Surrogate-model predictions for materials that may not exist (not simulated directly):

Q: What does ML-DFT-r2SCAN give for Ta2Zr4O13 (space group P-1)?
A: The estimated direct gap Eg,dir with spin-orbit coupling included is 3.95 eV.